Estimates from a network trained on simulations:

Calculations on the (113) surface of tetragonal HfPd₅Cd₂ intermetallic (space group P4/mmm, No. 123) with an ML model of the study of adsorption in HSE06+D4 (starting from r²SCAN's structures) yield a ΔE_N* (HSE06+D4) of 0.33 eV.
With ML-RPBE, we obtain for the (110) surface of monoclinic MnPtSe₄ (manganese platinum selenide) (space group P2/m, No. 10) a DFT (RPBE) adsorption energy for S* of 0.43 eV.
Calculations on the (211) surface of V3GaH3 (space group Pm-3n) with ML-RPBE yield a DFT (RPBE) adsorption energy for H* of -0.12 eV.
Calculations on the hexagonal Zr₂NO(0001) surface (space group P6₃/mmc, No. 194) with ML-r2SCAN meta-GGA yield a H adsorption energy (r2SCAN) of -1.20 eV.
Calculations on the (401̄) surface of monoclinic Ba₂PdGe₂ (barium palladium germanide) (space group C2/m, No. 12) with an ML model of the study of adsorption in HSE06+D4 (starting from r²SCAN+rVV10's structures) yield a ΔE_H* (HSE06+D4) of -0.42 eV.
With an ML model of the study of adsorption in HSE06+D4 (starting from r²SCAN's structures), we obtain for the (112) surface of tetragonal CdZnO₂ (cadmium zinc oxide) (space group P4̄m2, No. 115) a ΔE_O* (HSE06+D4) of 3.40 eV.
Calculations on the (021) surface of NaCaMgSbO (space group Pmmm) with ML-RPBE yield a RPBE-calculated adsorption energy E_ads for OH of -0.92 eV.
With ML-RPBE, we obtain for the trigonal SrGeMoO₆(112̄2) surface (space group P312, No. 149) a DFT (RPBE) adsorption energy for O* of 2.76 eV.
Calculations on the (102) surface of orthorhombic Y₂Mo₂As₇ (yttrium molybdenum arsenide) (space group Pmmn, No. 59) with ML-RPBE yield a DFT (RPBE) adsorption energy for H* of -0.25 eV.
With ML-r2SCAN meta-GGA, we obtain for the (321) surface of cubic YPd₃O₄ (yttrium palladium oxide) (space group Pm3̄n, No. 223) an O adsorption energy (r2SCAN) of 1.39 eV.
With an ML model of the study of adsorption in HSE06 (starting from r²SCAN's structures), we obtain for the (100) surface of ZrSe2 (space group Fd-3m) a H₂O adsorption energy (HSE06) of -0.75 eV.
With ML-RPBE, we obtain for the (001) surface of orthorhombic BaPd₅Ge₂ (barium palladium germanide) (space group Immm, No. 71) a DFT (RPBE) adsorption energy for H* of -0.22 eV.
With an ML model of the study of adsorption in HSE06 (starting from r²SCAN's structures), we obtain for the (201) surface of tetragonal V₃Si₂ (vanadium silicide) (space group P4/mbm, No. 127) a H adsorption energy (HSE06) of -1.02 eV.
Calculations on the (001) surface of tetragonal Mg₂Zr₃Al₂ intermetallic (space group I4/mmm, No. 139) with ML-r2SCAN meta-GGA yield a ΔE_OH* (r2SCAN) of -1.54 eV.
With ML-r2SCAN meta-GGA, we obtain for the (001) surface of Ca2LaFe2AlO8 (space group Pm) a H adsorption energy (r2SCAN) of -0.69 eV.
Calculations on the (01-15) surface of Ba8Pd3Cu (space group R-3m) with ML-RPBE yield a RPBE-calculated adsorption energy E_ads for CO of -0.77 eV.
With an ML model of the study of adsorption in HSE06 (starting from r²SCAN's structures), we obtain for the (130) surface of orthorhombic Sc₃Ti₄Al₂C₅ (scandium titanium aluminum carbide) (space group Cmcm, No. 63) a N adsorption energy (HSE06) of -2.43 eV.
Calculations on the (10-14) surface of Fe7Al3 (space group R-3m) with an ML model of the study of adsorption in HSE06 (starting from r²SCAN+rVV10's structures) yield a CO adsorption energy (HSE06) of -1.93 eV.
Calculations on the monoclinic Pt₃CTe(201̄) surface (space group Pm, No. 6) with ML-RPBE yield a DFT (RPBE) adsorption energy for O* of 1.14 eV.
Calculations on the (010) surface of orthorhombic Sc₂Se₃ (scandium selenide) (space group Fddd, No. 70) with an ML model of the study of adsorption in HSE06 (starting from r²SCAN's structures) yield a H adsorption energy (HSE06) of 0.81 eV.
With ML-RPBE, we obtain for the (001) surface of tetragonal Sr₂PdH₆ (strontium palladium hydride) (space group I4/mmm, No. 139) a DFT (RPBE) adsorption energy for H* of 0.35 eV.
Calculations on the (130) surface of orthorhombic Sr₂BeN₂ (strontium beryllium nitride) (space group Cmc2₁, No. 36) with an ML model of the study of adsorption in HSE06 (starting from r²SCAN's structures) yield an O adsorption energy (HSE06) of -0.14 eV.
Calculations on the (100) surface of cubic Ca₃Mg₃ZrO₈ (calcium magnesium zirconium oxide) (space group Fm3̄m, No. 225) with ML-r2SCAN meta-GGA yield a ΔE_OH* (r2SCAN) of 0.72 eV.
With an ML model of the study of adsorption in HSE06 (starting from r²SCAN's structures), we obtain for the (110) surface of cubic NiCu intermetallic (space group Pm3̄m, No. 221) a H adsorption energy (HSE06) of -0.70 eV.
Calculations on the (011̄1) surface of trigonal Ni₈Al₇ intermetallic (space group P3̄m1, No. 164) with ML-RPBE yield a DFT (RPBE) adsorption energy for N* of -0.15 eV.
With ML-r2SCAN meta-GGA, we obtain for the (100) surface of PdBiTe (space group P213) a ΔE_H₂O* (r2SCAN) of -0.43 eV.
Calculations on the (001) surface of orthorhombic Ag₃Sn intermetallic (space group Amm2, No. 38) with ML-RPBE yield a DFT (RPBE) adsorption energy for H* of 0.35 eV.
Calculations on the (210) surface of cubic Ti₃MnN (titanium manganese nitride) (space group Pm3̄m, No. 221) with an ML model of the study of adsorption in HSE06 (starting from r²SCAN's structures) yield a S adsorption energy (HSE06) of -3.60 eV.
Calculations on the (001) surface of tetragonal PbThO₄ (lead thorium oxide) (space group I4₁/a, No. 88) with ML-RPBE yield a DFT (RPBE) adsorption energy for H* of -1.29 eV.
Calculations on the (011̄8) surface of rhombohedral Zr₂AlN (zirconium aluminum nitride) (space group R3̄m, No. 166) with ML-r2SCAN meta-GGA yield a H adsorption energy (r2SCAN) of -1.06 eV.
With an ML model of the study of adsorption in HSE06 (starting from r²SCAN's structures), we obtain for the (151) surface of orthorhombic CaCu₄Au intermetallic (space group Cmmm, No. 65) an O adsorption energy (HSE06) of -0.46 eV.
With ML-r2SCAN meta-GGA, we obtain for the (100) surface of LiO2 (space group Pa-3) a H adsorption energy (r2SCAN) of -1.01 eV.